Surrogate-model predictions

Compound; System; Method; Remark; Result
monoclinic HfO2; complex of a Be atom occupying a Hf site and an extra, interstitial Li atom; ML-HSE06; -; complex binding energy with E_F at mid-gap 1.81 eV
β-Ga2O3; Mo on Ga's site next to interstitial Ni; surrogate HSE06; shallow levels aren't counted; +3/+2 level, VBM-referenced 1.94 eV
rhombohedral LaAlO3; nearest-neighbor pair of lithium at an aluminum site and a K_La substitution; surrogate HSE06; -; binding energy (positive if they attract) (K_La(0) + Li_Al(+1) → K_La–Li_Al(+1)) 0.83 eV
Hf0.5Zr0.5O2 in hafnia's polar orthorhombic form, with Hf and Zr in alternate (001) planes; Mg on Zr's site next to a vacancy of O; ML-estimated HSE06; -; energy lowering upon pairing, Mg_Zr(-2) + v_O(+1) → Mg_Zr–v_O(-1) 0.77 eV